HfTi2Mn2CuSi3 (space group R-3m); ML-DFT-r2SCAN; shear modulus of elasticity: 97 GPa
(100) Ga3AlAs4 surface (space group P-43m, #215), from the bulk band edges; ML-DFT-HSE06; ionization potential (IP): 5.14 eV
(10-2) Ba24As15At2Au surface (space group P1, #1); ML-DFT-r2SCAN; ΔE_C* (r2SCAN): 3.73 eV
silicon(001) covered by Cu3Se2, with Al segregation; ML-DFT-r2SCAN; specific interface energy γi: 0.34 J/m2
SiTe2 bilayer; ML-r2SCAN+rVV10 (remark: this method failed a lab check); work of adhesion (Wad): 0.296 J/m2
K2RaNb2O7 (space group I4/mmm, #139), calculated at 300 K; ML-DFT-r2SCAN; isotopically pure κph: 3.9 W m⁻¹ K⁻¹
Ba2YF7 (space group P21/c); ML-DFT-r2SCAN; electronic contribution to the dielectric constant: 2.41
amorphous silicon lanthanum magnesium oxide (Si0.59La0.24Mg0.17O1.71); ML-r2SCAN+rVV10 (remark: a learned potential made the glass); E-modulus: 78 GPa